Compound & Method & Remark & Density [g/cm³] \\
\hline
amorphous Ta87B13 oxynitride with 35% N & ML-r2SCAN+rVV10 & a learned potential made the glass & 8.04 \\
amorphous Al69Ta19Si12 oxide & ML-r2SCAN+rVV10 & a learned potential made the glass & 4.34 \\
Co74B18P8 metallic glass & ML-r2SCAN & a learned potential made the glass & 8.10 \\
amorphous 34.2Al2O3-51ZrO2-14.8HfO2 (mol%) & ML-r2SCAN+rVV10 & a learned potential made the glass & 5.02 \\
amorphous Lu85Ga15 oxide & ML-r2SCAN+rVV10 & a learned potential made the glass & 8.78 \\
amorphous 63GeO2-37SrO (mol%) & ML-r2SCAN+rVV10 & a learned potential made the glass & 4.43 \\
a-Hf0.69Al0.2Zr0.11O0.815N0.723 & ML-r2SCAN+rVV10 & a learned potential made the glass & 8.49 \\
a-Se15S65Ta20 & ML-r2SCAN+rVV10 & a learned potential made the glass & 4.50 \\
Fe52Co36Zr12 metallic glass & ML-r2SCAN & a learned potential made the glass & 7.90 \\
amorphous Ti59Nb17Ge16Ta8 oxide & ML-r2SCAN+rVV10 & a learned potential made the glass & 4.44 \\
amorphous 60Bi2O3-40Al2O3 (mol%) & ML-r2SCAN+rVV10 & a learned potential made the glass & 6.92 \\
a-Si0.64Hf0.36O1.825N0.117 & ML-r2SCAN+rVV10 & a learned potential made the glass & 4.66 \\
a-Si0.69Al0.22B0.09O0.81N0.69 & ML-r2SCAN+rVV10 & a learned potential made the glass & 2.74 \\
amorphous Bi54B46 oxynitride with 18% N & ML-r2SCAN+rVV10 & a learned potential made the glass & 6.54 \\
amorphous 73.4SnO2-26.6Al2O3 (mol%) & ML-r2SCAN+rVV10 & a learned potential made the glass & 5.49 \\
amorphous 51.5HfO2-17Nb2O5-31.6SiO2 (mol%) & ML-r2SCAN+rVV10 & a learned potential made the glass & 5.74 \\
amorphous 40HfO2-36TiO2-24ZrO2 (mol%) & ML-r2SCAN+rVV10 & a learned potential made the glass & 6.62 \\
a-Si0.76La0.24O1.487N0.262 & ML-r2SCAN+rVV10 & a learned potential made the glass & 3.59 \\
amorphous Ti60Ta21W10Nb9 oxide & ML-r2SCAN+rVV10 & a learned potential made the glass & 5.24 \\
a-Ge51S45Te4 & ML-r2SCAN+rVV10 & a learned potential made the glass & 3.87 \\
amorphous W45Hf40Ge15 oxide & ML-r2SCAN+rVV10 & a learned potential made the glass & 6.33 \\
amorphous Co53La33Si14 & ML-r2SCAN & a learned potential made the glass & 6.95 \\
amorphous 68.1SnO2-23.8ZnO-8.1In2O3 (mol%) & ML-r2SCAN+rVV10 & a learned potential made the glass & 6.50 \\
a-In25S19Ti27Se29 & ML-r2SCAN+rVV10 & a learned potential made the glass & 4.96 \\
amorphous 72TiO2-21MgO-7SrO (mol%) & ML-r2SCAN+rVV10 & a learned potential made the glass & 3.86 \\
a-Si47Se34Te19 & ML-r2SCAN+rVV10 & a learned potential made the glass & 3.54 \\
amorphous Ge34As20Te46 & ML-r2SCAN+rVV10 & a learned potential made the glass & 5.30 \\
amorphous 78.8SrO-21.2Al2O3 (mol%) & ML-r2SCAN+rVV10 & a learned potential made the glass & 4.06 \\
a-Al0.69Hf0.17Zr0.14O0.236N0.946 & ML-r2SCAN+rVV10 & a learned potential made the glass & 4.99 \\
Mg42Co29Zr13Al16 metallic glass & ML-r2SCAN & a learned potential made the glass & 4.08 \\
amorphous 58ZrO2-29TiO2-13PbO (mol%) & ML-r2SCAN+rVV10 & a learned potential made the glass & 5.53 \\
amorphous 58.2HfO2-21.3Ta2O5-15.6Al2O3-5Sc2O3 (mol%) & ML-r2SCAN+rVV10 & a learned potential made the glass & 7.57 \\